Surrogate-model predictions

formula & space group & case & functional & binding energy (positive if they attract) (Ca_Al(-1) + P_Al(-4) → Ca_Al–P_Al(-5)) [eV] \\
\hline
α-Al2O3 & R-3c & Ca on Al's site next to P on Al's site & estimated HSE06 & -0.85 \\